1. GaIn<sub>5</sub> in Cmmm, no. 65: ML-r2SCAN Debye sound velocity v<sub>D</sub> 1.090 km/s
2. V2GaCr in P-1: ML-r2SCAN product of resistivity and mean free path 21.3 ×10⁻¹⁶ Ω m²
3. AlGeH<sub>4</sub>NO<sub>4</sub> in Pna2<sub>1</sub>, no. 33: ML-r²SCAN+rVV10 shifted to the HSE06 gap long-wavelength refractive-index anisotropy 0.0121
4. Mo3Se2S4 in P-6m2: ML-r²SCAN+rVV10 and r²SCAN dimensionless Fröhlich hole–phonon coupling constant 0.0185